Estimates for ideal, clean interfaces

Pmmn CuTe(001) on R-3m PtCoO2(11-20) was studied in surrogate r2SCAN+rVV10, where its work of separation equals 0.89 J m-2.

Within surrogate r2SCAN+rVV10, CdF<sub>2</sub>(110) (Fm-3m) covered by HoTl(111) (Pm-3m) (remark: this method failed a lab check: work of separation) is found to have a work of separation of 2.92 J m-2.

Within surrogate r2SCAN+rVV10, F-43m ZnTe(111)B on P-421m BaSe3(100) is found to have a work of separation of 0.49 J m-2.

Within surrogate r2SCAN+rVV10, CaCd<sub>2</sub>Sb<sub>2</sub>(0001) (P-3m1) covered by ZnSe(100) (F-43m) is found to have a work of separation of 0.67 J m-2.

CuInS<sub>2</sub>(110) (I-42d) covered by NbIr<sub>3</sub>(100) (Pm-3m) was studied in surrogate r2SCAN+rVV10 (remark: this method failed a lab check: work of separation), where its work of separation equals 2.58 J m-2.

CaF<sub>2</sub>(111) (Fm-3m) covered by BiOCl(001) (P4/nmm) was studied in surrogate r2SCAN+rVV10, where its work of separation equals 0.2 J m-2.

Within surrogate r2SCAN+rVV10, Fe(110) on Si-ended W5Si3(110) (W5Si3 structure) (remark: this method has passed no lab check, and failed one on pairs that react) is found to have a work of separation of 4.36 J m-2.